AgPdSnTe4 in Cm, monoclinic by ML-DFT-r2SCAN -> elastic constant C44 19.8 GPa
Cs3CaCl5 in I4/mcm by ML-r2SCAN+U+rVV10 -> elastic constant C44 8.7 GPa